Machine-learning estimates for possibly hypothetical materials (not calculations):

compound & theory & remark & separation work [J/m^2] \\
\hline
bilayer KC2H3O3 & ML-r2SCAN+rVV10 & this method failed a lab check & 0.223 \\